Estimates from a network trained on simulations for materials that may not exist (not simulated directly).

ML-r²SCAN predicts that EuPtTi in P-6m2 has a cohesive energy including spin-orbit coupling of 4.9 eV/atom.
ML-r²SCAN predicts that GePt2Zn in Pmmn has a cohesive energy including spin-orbit coupling of 4.3 eV/atom.
ML-r²SCAN gives Pt2SiZn in P4/mmm a cohesive energy including spin-orbit coupling of 4.7 eV/atom.
ML-r²SCAN gives AsFeScTe in P3m1 a cohesive energy including spin-orbit coupling of 4.2 eV/atom.
ML-r²SCAN+rVV10 predicts that ordered W1.5Mo0.5OS3 in P-6m2 has a cohesive energy including spin-orbit coupling of 5.7 eV/atom.
ML-r²SCAN+rVV10 gives Bi2GaLa6N in Fm-3m a cohesive energy including spin-orbit coupling of 4.7 eV/atom.
ML-r²SCAN+rVV10 predicts that ordered K1.5Na0.3Li0.2AgSb in P2_1 has a cohesive energy including spin-orbit coupling of 2.4 eV/atom.
ML-r²SCAN+rVV10 gives Ba2SrSnSe4 in P2/m a cohesive energy including spin-orbit coupling of 4.4 eV/atom.
ML-r²SCAN predicts that Au6GePd in I4/mmm has a cohesive energy including spin-orbit coupling of 3.7 eV/atom.
ML-r²SCAN predicts that Au5Cu2Pd6Sc5Zr in P4/mmm has a cohesive energy including spin-orbit coupling of 4.8 eV/atom.
ML-r²SCAN predicts that La2Mg4NiPt in Amm2 has a cohesive energy including spin-orbit coupling of 3.5 eV/atom.
ML-r²SCAN predicts that Li5Ta6 in C2/m has a cohesive energy including spin-orbit coupling of 4.6 eV/atom.